These calculated values have been blurred a little, so none is exact

wurtzite AlN in P63mc, Sc at a site normally held by Al as a nearest neighbour of the Ca-on-Al substitution by approximate HSE06 → energy gain upon Ca_Al(+1) + Sc_Al(0) → Ca_Al–Sc_Al(+1) -0.01 eV
2H-WSe2, Cl on Se's site next to Mo on W's site by approximate HSE06 → binding energy of the neutral pair 0.48 eV
diamond-cubic Ge in Fd-3m, Bi in place of one Ge atom beside Bi on the Ge site by approximate HSE06 → reaction energy gain for Bi_Ge(+1) + Bi_Ge(+1) + 2 e⁻ → Bi_Ge–Bi_Ge(0) 0.28 eV
monoclinic HfO2 in P21/c, complex of a Ba_Hf substitution and Nb replacing a Hf atom by approximate HSE06 → binding energy (positive if they attract) (Ba_Hf(-2) + Nb_Hf(+1) → Ba_Hf–Nb_Hf(-1)) 1.13 eV